Q: What does ML-r2SCAN+rVV10 give for Fddd RuGa2(111) on F-43m InAs(100) (remark: this method failed a lab check)?
A: The work of interfacial separation is 1.80 J m⁻².

Q: What does ML-DFT-r2SCAN give for a-Ta2O5-Sc2O3-La2O3 (34 mol% Sc2O3 and 16 mol% La2O3, balance Ta2O5) (remark: a learned potential made the glass)?
A: The static relative permittivity is 20.7.

Task: estimate the ML-r2SCAN+U result for BaRa3Ti2Cu4O12 (space group Cm).
Answer: predicted electronic band gap 1.19 eV

Q: What does ML-DFT-HSE06 give for the cesium sodium aluminum bromide CsNaAl2Br8 (space group R-3)?
A: The predicted electronic band gap is 5.72 eV.